Calculated results with some random noise added

Crystal  Space group  System  Theory  Binding energy (positive if they attract) (Fermi level at mid-gap) [eV]
β-Si3N4  P63/m  single Hf atom replacing Si directly beside a single Si atom replacing N  approximate HSE06  -0.06